## Ga2ZnAl4Be2Te3S9 (space group P1, triclinic)
an ML model of a calculation of effective masses (r2SCAN on HSE06+D3's structure, without spin-orbit coupling) results
average hole effective mass: 1.26 m₀

## non-crystalline In–Ag–Sb–Se (23 at.% In, 18 at.% Ag, 20 at.% Sb and 39 at.% Se)
ML-r2SCAN+rVV10 results
remark: a learned potential made the glass
Young's modulus (Y): 35.7 GPa

## non-crystalline Al–As–Te (29 at.% Al, 45 at.% As and 26 at.% Te)
ML-r2SCAN+rVV10 results
remark: a learned potential made the glass
Young's modulus (Y): 38.3 GPa

## PtAuP (space group P-62m), (11-21) surface
ML-r2SCAN results
meta-GGA (r2SCAN) adsorption energy for *O: 0.15 eV

## La3AgPt (space group P3m1)
ML-r2SCAN results
formation energy per atom: -0.58 eV atom⁻¹

## Rh3Pd2Yb (space group P6/mmm, hexagonal), Rh hopping between interstitial positions, path: the easiest
ML-r2SCAN on a learned potential's paths results
activation energy for migration: 0.67 eV

## cubic CaS (100)/orthorhombic As2S3 (101) heterojunction, lattice match 2
ML-r2SCAN+rVV10 with HSE06 band edges results
band offset VBM(film) − VBM(substrate): 0.46 eV

## V3Co (space group Pm-3n), Co and V on each other's sites, charge: 0
ML-r2SCAN results
antisite pair formation energy (nearby sites): 1.22 eV

## KTaO3/LaAl0.5Sc0.5O3 heterojunction, pseudomorphic on LSAT(001)
an ML model of a dielectric-dependent hybrid+SOC results
remark: this method failed a lab check
band offset VBM(first layer) − VBM(second layer): -0.18 eV

## silicon ditelluride (SiTe2) (space group P21/c, monoclinic)
ML-r2SCAN and r2SCAN+rVV10 results
high-frequency dielectric constant: 7.58

## Co(0001) on TiO2(001) (brookite structure)
ML-r2SCAN+rVV10 with HSE06 band edges results
φ_Bn: 0.63 eV

## CuKSiN2 (space group I-4, tetragonal)
ML-r2SCAN results
predicted VBM–CBM gap: 1.95 eV

## Tc2ThSi2 (space group I4/mmm, tetragonal)
ML-r2SCAN results
bare plasma frequency ω_pl: 4.36 eV

## ordered Al0.5Ga0.5AgS2 (space group C2/m, monoclinic)
ML-r2SCAN+rVV10 results
directionally averaged lattice thermal conductivity κ_l at 300 K for a monoisotopic composition (Peierls–Boltzmann equation, r2SCAN): 1.88 W/mK

## LS2 (Li2Si2O5) (space group Imm2, orthorhombic), P dopant on an O site
ML-HSE06 results
remark: further charges may be stable
transition level ε(−/0) measured from the VBM: 3.74 eV

## Na2CoI4 (space group P21/m)
ML-r2SCAN+U+rVV10 results
remark: without LO-TO splitting
highest phonon wavenumber at q = 0 (without LO–TO splitting): 213 1/cm

## hexagonal WSe2 (0001) with a cubic ZnAl2O4 (110) overlayer
ML-r2SCAN+rVV10 results
remark: this method failed a lab check
work of separation: 0.31 J/m2

## InCa3N (space group Pm-3m, cubic), (310) face
ML-r2SCAN results
γ_surf: 0.83 J/m2

## non-crystalline Ga–Ge–As–O (7 at.% Ga, 35 at.% Ge, 24 at.% As and 34 at.% O)
ML-HSE06 results
remark: a learned potential made the glass
predicted bandgap energy with band tails omitted: 2.19 eV

## Au (111)/N-terminated Ti3AlN (001)
ML-r2SCAN+rVV10 results
remark: this method failed a lab check
work of separation: 2.62 J/m2

## AuIr6Sn7Ta3La3 (space group P3m1, trigonal), (11-20) face
ML-r2SCAN results
electron work function: 4.04 eV

## NiCo (space group P4/nmm, tetragonal)
ML-r2SCAN results
K_0: 220 GPa

## Rh3YbC (space group Pm-3m, cubic), (310) face
ML-r2SCAN results
γ_surf: 1.98 J/m2

## rhombohedral Bi (01-12) deposited on hexagonal Li3P (0001)
ML-r2SCAN+rVV10 with HSE06 band edges results
remark: this method failed a lab check
φ_Bn: 0.60 eV